# Learned estimates of DFT results for known or invented materials

When KFe₅S₈ in C2/m, no. 12 is calculated with ML-r²SCAN, the electron effective mass is 3.1 m₀.
When K₂VO₂(PO₄) in P2₁/c, no. 14 is calculated with ML-r²SCAN, the electron effective mass is 30 m₀.
When SrZr₂Pb₂O₉ in P6₃mc, no. 186 is calculated with ML-r2SCAN, without spin-orbit coupling, over all directions, the electron effective mass is 0.45 m₀.
When K₂Mn₃Tl₂Ge₂Cl₁₄ in P1̄, no. 2 is calculated with ML-r2SCAN+U+rVV10, the electron effective mass is 1.49 m₀.
When ordered Hg₀.₂₅Zn₀.₇₅Se in Pmn2₁, no. 31 is calculated with ML-r2SCAN+rVV10, the electron effective mass is 0.104 m₀.
When Rb₂AgTaO₄ in P4/mmm, no. 123 is calculated with ML-r²SCAN, the electron effective mass is 0.65 m₀.
When TaNbMo3O14 in Pm is calculated with ML-r²SCAN, the electron effective mass is 0.87 m₀.
When BeS₂O₇ in P4̄2₁m, no. 113 is calculated with ML-r2SCAN+rVV10, the electron effective mass is 0.63 m₀.
We ran ML-r2SCAN+rVV10 on K₂UCl₆ in P1̄, no. 2 and found that its electron effective mass is 18.4 m₀.
When KPb₂InBr₆ in R3, no. 146 is calculated with ML-r2SCAN+rVV10, the electron effective mass is 1.13 m₀.
When NaAgS₃ in Cm, no. 8 is calculated with ML-r2SCAN+rVV10, without spin-orbit coupling, over all directions, the electron effective mass is 0.55 m₀.
We ran ML-r2SCAN+rVV10 on Mg₂CdTe₃ in Imm2, no. 44 and found that its electron effective mass is 0.180 m₀.
When EuH₂P₂O₇ in C2/c, no. 15 is calculated with ML-r²SCAN, the electron effective mass is 0.50 m₀.
When CsNaPbS₂ in C2/m, no. 12 is calculated with ML-r2SCAN+rVV10, the electron effective mass is 0.53 m₀.
We ran ML-r2SCAN+U on CoSbAsO₆ in P3̄1c, no. 163 and found that its electron effective mass is 0.34 m₀.
We ran ML-r2SCAN+rVV10 on Rb2TeBr4 in I4/mmm and found that its electron effective mass is 0.65 m₀.